Estimates for ideal, clean interfaces

Compound, Functional, Remark, Result
Immm Ti3B4(001) on P63/mmc Nb2GaC(0001), surrogate r²SCAN+rVV10, -, work of interfacial separation 3.72 J/m²
hexagonal tungsten disulfide (0001) grown on orthorhombic magnesium silicon nitride (010), surrogate r²SCAN+rVV10, -, work of interfacial separation 0.35 J/m²
hexagonal zirconium(10-11) grown on rhombohedral nickel carbide (11-23), surrogate r²SCAN+rVV10, -, work of interfacial separation 5.03 J/m²
P63/mmc Ta3AlC2(0001) on R-3 MgPSe3(0001), surrogate r²SCAN+rVV10, this method failed a lab check: work of separation, work of interfacial separation 2.41 J/m²
Na(110) on B-ended ScB2(0001) (aluminium diboride structure), surrogate r²SCAN+rVV10, "this method has passed no lab check, and failed one on pairs that react", work of separation (WoS) 2.29 J/m²
MAX-phase Ti2AlN(0001) grown on orthorhombic Cu2SnTe3(101), surrogate r²SCAN+rVV10, -, work of interfacial separation 2.95 J/m²
fcc thorium(100) grown on tetragonal AlGaAs2(100) [zincblende (110)], surrogate r²SCAN+rVV10, this method failed a lab check: work of separation, work of interfacial separation 2 J/m²
orthorhombic Nb2B3(010) grown on CaFe2O4-type strontium indate (001), surrogate r²SCAN+rVV10, this method failed a lab check: work of separation, work of interfacial separation 2.34 J/m²
Pm-3m TiRe(110) on Fm-3m Pt(110), surrogate r²SCAN+rVV10, -, work of interfacial separation 5.55 J/m²
Fm-3m NbC(100) on Pm-3m ScPt3(110), surrogate r²SCAN+rVV10, -, work of interfacial separation 3.08 J/m²
zinc-blende zinc telluride (110) grown on spinel zinc rhodium oxide (110), surrogate r²SCAN+rVV10, -, work of interfacial separation 1.55 J/m²
hexagonal Zr5Al3C(0001) grown on bcc niobium(110), surrogate r²SCAN+rVV10, -, work of interfacial separation 3.85 J/m²
Cmcm ZrSi(001) on Pnma MoGe2(001), surrogate r²SCAN+rVV10, -, work of interfacial separation 2.83 J/m²
Pm-3m TiIr3(110) on Fm-3m NiSi2(110), surrogate r²SCAN+rVV10, -, work of interfacial separation 4.83 J/m²
fcc copper(111) grown on cubic cesium fluoride (110), surrogate r²SCAN+rVV10, this method failed a lab check: work of separation, work of interfacial separation 0.43 J/m²
P-3m1 Ni2In3(01-11) on Pm-3m TlCl(110), surrogate r²SCAN+rVV10, this method failed a lab check: work of separation, work of interfacial separation 0.57 J/m²